Calculated results with some random noise added

Within approximate HSE06, the nearest-neighbour pair of one Ca atom in place of a host Hf atom and F at a site normally held by O in monoclinic HfO2 (remark: the host may rearrange around Ca_Hf–F_O(+1)) is found to have a transition level above valence band (+1/-1) of 0.9 eV.